Rb4MnZn2Cl10, ML-estimated refractive index: 1.64 (RT)